He1 Si1 [#227]
functional: ML-DFT-r2SCAN
vibrational free energy (200 K): 12.3 meV/atom

Ba1 Br2 Mo1 O5 W1 [#14]
functional: ML-DFT-r2SCAN
vibrational free energy (200 K): 34.1 meV/atom